Estimated by a model fitted to DFT

With ML-estimated HSE06, we obtain for F on N's site next to interstitial Fe in h-BN (space group P63/mmc) a binding energy (positive if they attract) (F_N(0) + Fe_i(+1) → F_N–Fe_i(+1)) of 1.57 eV.